Values estimated by a neural network for known or invented materials (not first-principles results)

Compound  Symmetry  Functional  Result
Mg2Sn3O8  C2/m  ML-r²SCAN, quasi-harmonic to first order  r²SCAN orientation-averaged coefficient of linear thermal expansion at 300 K 6.0 ppm/K
AuBiMo₂W₃  #187  ML-r²SCAN, quasi-harmonic to first order  r²SCAN orientation-averaged coefficient of linear thermal expansion at 300 K 7.8 ppm/K
GeSb₃Zr₂  #115  ML-r²SCAN, quasi-harmonic to first order  r²SCAN orientation-averaged coefficient of linear thermal expansion at 300 K 10.8 ppm/K
F₆FeFrKLi  #216  ML-r²SCAN, quasi-harmonic to first order  r²SCAN orientation-averaged coefficient of linear thermal expansion at 300 K 35.9 ppm/K
Be₂GeP₄Si  #82  ML-r²SCAN, quasi-harmonic to first order  r²SCAN orientation-averaged coefficient of linear thermal expansion at 300 K 4.8 ppm/K
B₂Fe₃Mg  #181  ML-r²SCAN  mean linear CTE at 300 K 9.1 ppm/K
Al₁₅LiPd₂  #187  ML-r²SCAN, quasi-harmonic to first order  r²SCAN orientation-averaged coefficient of linear thermal expansion at 300 K 16.2 ppm/K
Ag₂MgO₄Si  #148  ML-r²SCAN  mean linear CTE at 300 K 7.6 ppm/K
B₃Cu₃Mn₄Pd₆  #194  ML-r²SCAN, quasi-harmonic to first order  r²SCAN orientation-averaged coefficient of linear thermal expansion at 300 K 12.7 ppm/K
BiO₃Y  #161  ML-r²SCAN  mean linear CTE at 300 K 6.0 ppm/K
Ir₄Ta  #87  ML-r²SCAN, quasi-harmonic to first order  r²SCAN orientation-averaged coefficient of linear thermal expansion at 300 K 6.2 ppm/K
hexagonal ErInO₃  -  ML-r²SCAN, quasi-harmonic to first order  r²SCAN orientation-averaged coefficient of linear thermal expansion at 300 K 6.9 ppm/K
CRh  #225  ML-r²SCAN  mean linear CTE at 300 K 7.6 ppm/K
O₈Pd₃Sr₂  #12  ML-r²SCAN, quasi-harmonic to first order  r²SCAN orientation-averaged coefficient of linear thermal expansion at 300 K 5.8 ppm/K
P₂S₉W  #20  ML-r²SCAN+rVV10  mean linear CTE at 300 K 17.0 ppm/K
Ba₃Cu₃Li₂Mo  #25  ML-r²SCAN, quasi-harmonic to first order  r²SCAN orientation-averaged coefficient of linear thermal expansion at 300 K 19.9 ppm/K
Al₃Fe₇₀Pt₂Si₅  #123  ML-r²SCAN  mean linear CTE at 300 K 11.1 ppm/K
BaZn3O4  P21  ML-r²SCAN, quasi-harmonic to first order  r²SCAN orientation-averaged coefficient of linear thermal expansion at 300 K 7.6 ppm/K
Al₁₆As₁₆Mn₅O  #160  ML-r²SCAN, quasi-harmonic to first order  r²SCAN orientation-averaged coefficient of linear thermal expansion at 300 K 5.1 ppm/K
O₉Sc₄Sr₃  #148  ML-r²SCAN  mean linear CTE at 300 K 9.5 ppm/K
MgO₁₃Te₆  #227  ML-r²SCAN, quasi-harmonic to first order  r²SCAN orientation-averaged coefficient of linear thermal expansion at 300 K 14.7 ppm/K
AlC₂TlY₆  #63  ML-r²SCAN, quasi-harmonic to first order  r²SCAN orientation-averaged coefficient of linear thermal expansion at 300 K 8.7 ppm/K
ordered MnSn₀.₅Ge₀.₅  #187  ML-r²SCAN, quasi-harmonic to first order  r²SCAN orientation-averaged coefficient of linear thermal expansion at 300 K 16.6 ppm/K
CaSe₈Ti₄  #10  ML-r²SCAN, quasi-harmonic to first order  r²SCAN orientation-averaged coefficient of linear thermal expansion at 300 K 15.5 ppm/K